Output of a DFT surrogate for possibly hypothetical materials

* P-4m2 InGaSb$_2$(112) [zincblende (110)] grown on P-42m AgIn$_5$Se$_8$(001): ML-r2SCAN+rVV10 with HSE06 band edges valence band offset (InGaSb$_2$ relative to AgIn$_5$Se$_8$) 1.10 eV
* Fm-3m Li$_2$Se(111) grown on Fm-3m Mg$_2$Sn(111): ML-r2SCAN+rVV10 with HSE06 band edges valence band offset (Li$_2$Se relative to Mg$_2$Sn) -2.81 eV
* P-42$_1$m BaS$_3$(001) grown on I-42d ZnSiAs$_2$(110): ML-r2SCAN+rVV10 with HSE06 band edges valence band offset (BaS$_3$ relative to ZnSiAs$_2$) -1.18 eV
* C2/c SnNb2O6(100) on Fm-3m Ba2MgWO6(111): ML-r2SCAN+rVV10 with HSE06 band edges valence band offset (SnNb$_2$O$_6$ relative to Ba$_2$MgWO$_6$) 1.29 eV
* Pnma GdAlO$_3$(100) grown on Pnma SrSnO$_3$(010), fit 2: ML-r2SCAN+rVV10 with HSE06 band edges (remark: 4f levels left out) valence band offset (GdAlO$_3$ relative to SrSnO$_3$) -0.03 eV
* Imma Zn$_2$SnO$_4$(001) [spinel (100)] grown on Cmc2$_1$ K$_2$S$_3$(010): ML-r2SCAN+rVV10 with HSE06 band edges valence band offset (Zn$_2$SnO$_4$ relative to K$_2$S$_3$) -1.36 eV
* P-3m1 La$_2$O$_2$S(0001) grown on P-3m1 Mg$_3$Sb$_2$(0001): ML-r2SCAN+rVV10 with HSE06 band edges valence band offset (La$_2$O$_2$S relative to Mg$_3$Sb$_2$) -2.93 eV
* Pbcm TlF(201) grown on P4/nmm PbClF(001): ML-r2SCAN+rVV10 with HSE06 band edges valence band offset (TlF relative to PbClF) 1.54 eV
* Pnnm CaCl$_2$(010) grown on Fm-3m Ar(111), fit 2: ML-r2SCAN+rVV10 with HSE06 band edges valence band offset (CaCl$_2$ relative to Ar) 2.47 eV
* Fm-3m CaTe(100) grown on F-43m TbNiSb(110): ML-r2SCAN+rVV10 with HSE06 band edges (remark: 4f levels left out) valence band offset (CaTe relative to TbNiSb) -1.30 eV
* Pa-3 PtP2(100) on Fd-3m Ge(110), fit 2: ML-r2SCAN+rVV10 with HSE06 band edges valence band offset (PtP$_2$ relative to Ge) -0.82 eV
* R-3m Ca2PI(10-14) on P-3m1 Pr2O2S(01-11): ML-r2SCAN+rVV10 with HSE06 band edges (remark: 4f levels left out) valence band offset (Ca$_2$PI relative to Pr$_2$O$_2$S) 1.51 eV